| Compound | Symmetry | Method | Remark | Maximum zone-center phonon frequency (no LO-TO splitting) [cm⁻¹] |
|---|---|---|---|---|
| K4MnO14V4Zn | P42/m | ML-r²SCAN+U | without LO-TO splitting | 972 |
| Ra2SiO3(CN2) | P-62m | ML-PBE0 | without LO-TO splitting | 2178 |
| LiCdZnInTe4 | I-4 | ML-r²SCAN+rVV10 | without LO-TO splitting | 310 |
| O5SrV2 | Pmmn | ML-r²SCAN+U | without LO-TO splitting | 953 |
| SrPtPoO6 | P312 | ML-r²SCAN+U | without LO-TO splitting | 617 |
| alpha-dicalcium silicate | P-3m1 | ML-DFT-r2SCAN | without LO-TO splitting | 997 |
| nickel molybdate (NiMoO4) | P2/c | ML-r²SCAN+U | without LO-TO splitting | 873 |
| CMg6Sn2 | Pmmn | ML-DFT-r2SCAN | without LO-TO splitting | 518 |
| LuO8SbTaY | P-1 | ML-r²SCAN0 | without LO-TO splitting | 842 |
| Cl5K2Pr | Pnma | ML-r²SCAN+rVV10 | without LO-TO splitting | 248 |
| BiCr2NaO8 | I-4m2 | ML-DFT-r2SCAN | without LO-TO splitting | 972 |
| ordered Ba0.5Ca0.5Nb2O6 | P4/mmm | ML-DFT-r2SCAN | without LO-TO splitting | 893 |